Estimated by a model fitted to DFT

{"compound": "sinoite (Si2N2O)", "system": "Nb_Si-Nb_Si complex", "method": "ML-HSE06", "remark": "shallow levels aren't counted", "energy of the 0/-1 transition below the conduction band bottom [eV]": 2.26}